Surrogate-model predictions

Within ML-r2SCAN+rVV10, hexagonal TaB2 (10-11) with a hcp Lu (10-10) overlayer is found to have an interface separation energy of 3.38 J/m². Pna21 MgSiN2(010) on I-42m Zr3GeO8(001) was studied in ML-r2SCAN+rVV10, where its interface separation energy equals 2.94 J/m². Within ML-r2SCAN+rVV10, orthorhombic Fe3Al2Si4 (021) with an α-V2C (111) overlayer is found to have an interface separation energy of 3.98 J/m². Cr (110) on NaTaO3 (120) (orthorhombic perovskite type) was studied in ML-r2SCAN+rVV10 (remark: this method failed a lab check: a work of adhesion's change between two substrates), where its work of interfacial separation per unit area equals 1.49 J/m². monoclinic Cu2SiS3 (010) with a cubic TiNiSn (110) overlayer was studied in ML-r2SCAN+rVV10, where its interface separation energy equals 1.99 J/m². antifluorite Li2O (111) with a pyrite-type PdAs2 (111) overlayer was studied in ML-r2SCAN+rVV10 (remark: this method failed a lab check: work of separation), where its interface separation energy equals 0.75 J/m². Im-3m Ta(111) on F-43m BeTe(100) was studied in ML-r2SCAN+rVV10 (remark: this method failed a lab check: work of separation), where its interface separation energy equals 2.59 J/m². cubic ZrO2 (111) with a cubic K2Se (111) overlayer was studied in ML-r2SCAN+rVV10, where its interface separation energy equals 0.3 J/m². Within ML-r2SCAN+rVV10, PbFCl-type NdOCl (001) with a hexagonal Al5C3N (0001) overlayer is found to have an interface separation energy of 0.29 J/m². cubic AlP (111)A with a bcc Ta (111) overlayer was studied in ML-r2SCAN+rVV10 (remark: this method failed a lab check: work of separation), where its interface separation energy equals 3.78 J/m². tetragonal CuInSe2 (110) with a tetragonal TiAl (110) overlayer was studied in ML-r2SCAN+rVV10 (remark: this method failed a lab check: work of separation), where its interface separation energy equals 1.65 J/m². Pm-3m TiRe(100) on Pnma TiB(001) was studied in ML-r2SCAN+rVV10, where its interface separation energy equals 7.9 J/m².